Estimated by a model fitted to DFT

I41/amd Sn(101) on P6/mmm HfB2(11-20) was studied in ML-predicted r²SCAN+rVV10, where its ideal work of separation equals 2.5 J/m2.